Crystal	Method	Remark	Work of separation [J/m²]
TiN(001) on K-ended KMgF3(001) (cubic perovskite structure)	ML-r2SCAN+rVV10	this method failed a lab check	0.3